Machine-learning estimates for known or invented materials (not simulated directly).

monoclinic AgB26N27 [Cm] / ML-r²SCAN+rVV10 / formation enthalpy -1.29 eV per atom
monoclinic Pt2Sr3O6 [C2/c] / ML-r²SCAN / formation enthalpy -2.05 eV per atom